ML estimates for materials that may not exist.

ML-HSE06+SOC gives the junction between InAs1−xPx (x = 0.6875) and In0.4375Al0.3125Ga0.25As, coherently strained to (001)-oriented InP (remark: this method failed a lab check) a conduction-band offset (second layer minus the first layer) of 0.17 eV. ML-HSE06+SOC gives the junction between InxGa1−xAs (x = 0.6875) and AlP1−xSbx (x = 0.875), coherently strained to (001)-oriented Al0.5625Ga0.4375Sb (remark: this method failed a lab check) a conduction-band offset (second layer minus the first layer) of 1.25 eV. ML-HSE06+SOC predicts that the junction between AlxGa1−xAs (x = 0.4375) and AlAs1−xSbx (x = 0.3125), coherently strained to (001)-oriented GaSb (remark: this method failed a lab check) has a conduction-band offset (second layer minus the first layer) of 0.32 eV. ML-HSE06+SOC gives GaAs0.25Sb0.75/GaAs0.8125P0.1875 on GaAs(001) (remark: this method failed a lab check) a conduction-band offset (second layer minus the first layer) of -0.08 eV. ML-HSE06+SOC predicts that the junction between AlxGa1−xN (x = 0.8125) and InxGa1−xN (x = 0.1875), coherently strained to (0001)-oriented AlN (remark: this method failed a lab check) has a conduction-band offset (second layer minus the first layer) of -1.58 eV. ML-HSE06+SOC predicts that the junction between GaAs1−xPx (x = 0.5625) and AlP, coherently strained to (001)-oriented GaAs (remark: this method failed a lab check) has a conduction-band offset (second layer minus the first layer) of -0.58 eV. ML-HSE06+SOC predicts that the junction between InxAl1−xSb (x = 0.625) and InxAl1−xSb (x = 0.8125), coherently strained to (110)-oriented InSb (remark: this method failed a lab check) has a conduction-band offset (second layer minus the first layer) of -0.12 eV. ML-HSE06+SOC gives the junction between GaSb and InxAl1−xSb (x = 0.375), coherently strained to (001)-oriented InP (remark: this method failed a lab check) a conduction-band offset (second layer minus the first layer) of -0.06 eV. ML-HSE06+SOC gives the junction between InxGa1−xAs (x = 0.75) and ZnxMg1−xTe (x = 0.5), coherently strained to (001)-oriented In0.8125Ga0.1875P (remark: this method failed a lab check) a conduction-band offset (second layer minus the first layer) of 1.27 eV. ML-HSE06+SOC gives the junction between ZnxMg1−xTe (x = 0.8125) and InxGa1−xAs (x = 0.5), coherently strained to (110)-oriented GaSb (remark: this method failed a lab check) a conduction-band offset (second layer minus the first layer) of -1.58 eV. ML-HSE06+SOC predicts that the junction between In0.5625Ga0.4375As0.875P0.125 and In0.375Ga0.625As0.875P0.125, coherently strained to (110)-oriented GaAs (remark: this method failed a lab check) has a conduction-band offset (second layer minus the first layer) of 0.07 eV. ML-HSE06+SOC gives the junction between In0.4375Al0.5625As0.4375P0.5625 and In0.375Al0.3125Ga0.3125P, coherently strained to (110)-oriented AlSb (remark: this method failed a lab check) a conduction-band offset (second layer minus the first layer) of -0.15 eV. ML-HSE06+SOC predicts that the junction between InxGa1−xAs (x = 0.125) and Ge, coherently strained to (001)-oriented GaSb (remark: this method failed a lab check) has a conduction-band offset (second layer minus the first layer) of -0.03 eV. ML-HSE06+SOC gives the junction between Si1−xGex (x = 0.9375) and Si, coherently strained to (001)-oriented In0.375Ga0.625As (remark: this method failed a lab check) a conduction-band offset (second layer minus the first layer) of -0.55 eV. ML-HSE06+SOC gives the junction between InP and ZnSe1−xTex (x = 0.5), coherently strained to (110)-oriented CdSe (remark: this method failed a lab check) a conduction-band offset (second layer minus the first layer) of 0.59 eV. ML-HSE06+SOC predicts that MgS0.4375Se0.5625/Zn0.375Cd0.1875Mg0.4375S0.4375Se0.5625 on InP(001) (remark: this method failed a lab check) has a conduction-band offset (second layer minus the first layer) of -0.52 eV. ML-HSE06+SOC gives the junction between Si1−xGex (x = 0.3125) and MgS1−xSex (x = 0.0625), coherently strained to (001)-oriented Si0.75Ge0.25 (remark: this method failed a lab check) a conduction-band offset (second layer minus the first layer) of 0.51 eV. ML-HSE06+SOC gives the junction between ZnxCd1−xSe (x = 0.4375) and CdxMg1−xSe (x = 0.375), coherently strained to (001)-oriented ZnSe0.3125Te0.6875 (remark: this method failed a lab check) a conduction-band offset (second layer minus the first layer) of 0.45 eV. ML-HSE06+SOC gives the junction between GaSb and In0.875Ga0.125As0.875Sb0.125, coherently strained to (001)-oriented Al0.75Ga0.25Sb (remark: this method failed a lab check) a conduction-band offset (second layer minus the first layer) of -0.84 eV. ML-HSE06+SOC gives the junction between InAs and In0.8125Al0.1875As0.9375Sb0.0625, coherently strained to (110)-oriented GaSb (remark: this method failed a lab check) a conduction-band offset (second layer minus the first layer) of 0.18 eV. ML-HSE06+SOC predicts that InAs0.375P0.625/In0.4375Al0.25Ga0.3125As0.125P0.875 on GaAs(001) (remark: this method failed a lab check) has a conduction-band offset (second layer minus the first layer) of 0.63 eV. ML-HSE06+SOC predicts that the junction between In0.5Ga0.5As0.0625Sb0.9375 and Al0.875Ga0.125As0.3125Sb0.6875, coherently strained to (001)-oriented InAs (remark: this method failed a lab check) has a conduction-band offset (second layer minus the first layer) of 0.44 eV. ML-HSE06+SOC gives the junction between InxGa1−xP (x = 0.6875) and InxAl1−xP (x = 0.1875), coherently strained to (001)-oriented GaAs (remark: this method failed a lab check) a conduction-band offset (second layer minus the first layer) of -0.08 eV. ML-HSE06+SOC predicts that the junction between AlxGa1−xN (x = 0.5) and CdxZn1−xO (x = 0.25), coherently strained to (10−10)-oriented GaN (remark: this method failed a lab check) has a conduction-band offset (second layer minus the first layer) of -1.34 eV.